Machine-learning estimates, not calculations

crystal & system & theory & remark & result \\
\hline
4H-carborundum & F_i-Zn_C pair & ML-predicted HSE06 & - & pairing energy for (Zn_C–F_i)^{+1} formed from Zn_C^{0} + F_i^{+1} (isolated defects minus complex) 2.1 eV \\
ferroelectric orthorhombic hafnium(IV) oxide & Se_O-Ca_Hf pair & ML-estimated HSE06 & shallow levels aren't counted & E(+4/+2) - E_VBM 1.16 eV \\